Machine-learning estimates, not calculations

3C-carborundum, diffusion of the Bi(C)-Vac(C) complex, 1- charge state
functional: estimated HSE06 hybrid DFT
migration barrier: 5.71 eV